Estimated by a model fitted to DFT

{"formula": "AgMg(110) on PtSi(111) (MnP structure)", "xc": "ML-r2SCAN+rVV10", "remark": "this method has passed no lab check, and failed one on pairs that react", "work of separation [J m⁻²]": 2.32}
{"formula": "CuAu(101) deposited on B-type pentoxide-type Nb2O5(110)", "xc": "ML-r2SCAN+rVV10", "remark": "this method failed a lab check: a work of adhesion's change between two substrates", "work of separation [J m⁻²]": 0.78}
{"formula": "β′-TaRu(110)/monoclinic MgMoO4(110) interface", "xc": "ML-r2SCAN+rVV10", "remark": "this method failed a lab check: work of separation", "work of separation [J m⁻²]": 1.81}
{"formula": "Cd(0001) deposited on M′-fergusonite-type YTaO4(010)", "xc": "ML-r2SCAN+rVV10", "remark": "this method failed a lab check: a work of adhesion's change between two substrates", "work of separation [J m⁻²]": 0.5}
{"formula": "Im-3m Cs(100) on I-42d MgSiAs2(101)", "xc": "ML-r2SCAN+rVV10", "remark": "this method failed a lab check: work of separation", "work of separation [J m⁻²]": 1.06}
{"formula": "rhombohedral LaCuO2(01-12)/tetragonal Cu2S(101) interface", "xc": "ML-r2SCAN+rVV10", "work of separation [J m⁻²]": 0.71}
{"formula": "cubic FeRh(110)/bcc Na(110) interface", "xc": "ML-r2SCAN+rVV10", "work of separation [J m⁻²]": 1.37}
{"formula": "rock-salt PaN(100)/hexagonal SrPd5(10-10) interface", "xc": "ML-r2SCAN+rVV10", "work of separation [J m⁻²]": 4.07}
{"formula": "Pm-3m MgAu(100) on R-3m KErTe2(0001)", "xc": "ML-r2SCAN+rVV10", "remark": "this method failed a lab check: work of separation", "work of separation [J m⁻²]": 0.33}
{"formula": "C15 NdMg2(111)/body-centered tetragonal In(101) interface", "xc": "ML-r2SCAN+rVV10", "work of separation [J m⁻²]": 1.86}
{"formula": "P63/mmc Hf(10-11) on Fddd Ag2SO4(011)", "xc": "ML-r2SCAN+rVV10", "remark": "this method failed a lab check: work of separation", "work of separation [J m⁻²]": 2.93}
{"formula": "Pt(111) deposited on FeB-type HfSi(210)", "xc": "ML-r2SCAN+rVV10", "remark": "this method has passed no lab check, and failed one on pairs that react", "work of separation [J m⁻²]": 4.78}
{"formula": "Ir(111) deposited on Ta-terminated ε-Fe2N-type Ta2N(0001)", "xc": "ML-r2SCAN+rVV10", "remark": "this method has passed no lab check, and failed one on pairs that react", "work of separation [J m⁻²]": 6.78}
{"formula": "CrB-type NiB(010)/hexagonal Ho(10-10) interface", "xc": "ML-r2SCAN+rVV10", "work of separation [J m⁻²]": 3.42}
{"formula": "rutile RuO2(100)/orthorhombic Nb3B4(001) interface", "xc": "ML-r2SCAN+rVV10", "work of separation [J m⁻²]": 4.81}
{"formula": "orthorhombic Pd3B(001)/trigonal Ti2O(01-11) interface", "xc": "ML-r2SCAN+rVV10", "work of separation [J m⁻²]": 3.38}